Machine-learning estimates, not calculations

Formula  Functional  Remark  W_sep [J/m^2]
Pm-3m CuAu3(111) on P63/mmc MgMoN2(0001)  surrogate r2SCAN+rVV10  this method failed a lab check: work of separation  2.33
antimony (0001)/olivine-structured beryllium aluminate (100) interface  surrogate r2SCAN+rVV10  this method failed a lab check: a work of adhesion's change between two substrates  0.56
YGa2 (10-11)/iron diarsenide (010) interface  surrogate r2SCAN+rVV10  this method failed a lab check: work of separation  1.61
nickel nitride (10-11)/rhodium (111) interface  surrogate r2SCAN+rVV10  -  4.21
P63/mmc Ta4AlC3(0001) on I4/mmm Sr2TiO4(110)  surrogate r2SCAN+rVV10  this method failed a lab check: work of separation  1.6
HgIn (10-14)/VTc (100) interface  surrogate r2SCAN+rVV10  -  3.07
Fm-3m ErAs(100) on Fm-3m Li3Sb(100)  surrogate r2SCAN+rVV10  this method failed a lab check: work of separation  0.91
cobalt monogermanide (100)/Ca4Bi2O (001) interface  surrogate r2SCAN+rVV10  this method failed a lab check: work of separation  1.24
discandium carbide (0001)/bismuth oxytelluride (101) interface  surrogate r2SCAN+rVV10  this method failed a lab check: work of separation  3.61
I41/amd CaCrO4(100) on R-3m YOF(0001)  surrogate r2SCAN+rVV10  -  0.77
MgTe2O5 (001)/strontium metasilicate (11-1) interface  surrogate r2SCAN+rVV10  -  0.53
titanium monoselenide (10-10)/molybdenum monoboride (001) interface  surrogate r2SCAN+rVV10  -  2.33
hafnium (0001)/Sr-terminated orthorhombic perovskite-structured strontium hafnate (010) interface  surrogate r2SCAN+rVV10  this method failed a lab check: a work of adhesion's change between two substrates  1.41
barium magnesium niobate (11-20)/beryllium telluride (110) interface  surrogate r2SCAN+rVV10  -  1.12
BaAg2 (011)/calcium hydride (011) interface  surrogate r2SCAN+rVV10  this method failed a lab check: work of separation  0.95
indium nitride (11-20)/barium zirconate (100) interface  surrogate r2SCAN+rVV10  -  2.17
Pt6Si5 (001)/niobium gallium carbide (0001) interface  surrogate r2SCAN+rVV10  -  4.57
zirconium monosilicide (111)/manganese telluride (10-12) interface  surrogate r2SCAN+rVV10  this method failed a lab check: work of separation  1.29
LaMg3 (110)/zinc (0001) interface  surrogate r2SCAN+rVV10  -  1.77
Pm-3m HfRu(100) on P4/nmm LaOF(001)  surrogate r2SCAN+rVV10  this method failed a lab check: work of separation  1.61
Cr3C (001)/Ni2In3 (10-10) interface  surrogate r2SCAN+rVV10  -  3.83
MgAg (100)/hafnium carbide (100) interface  surrogate r2SCAN+rVV10  -  2.59
P6/mmm LaZn5(10-10) on R-3m KYS2(10-14)  surrogate r2SCAN+rVV10  this method failed a lab check: work of separation  0.95
rhenium (0001)/CuAl2-structured dinickel boride (112) interface  surrogate r2SCAN+rVV10  this method has passed no lab check, and failed one on pairs that react  4.99